Q: What does ML-r2SCAN+rVV10 give for bilayer HfSiTe (remark: this method failed a lab check)?
A: The work of separation is 0.44 J m⁻².

Task: estimate the ML-r2SCAN+rVV10 result for bilayer CaMoTeO6 (remark: this method failed a lab check).
Answer: work of separation 0.48 J m⁻²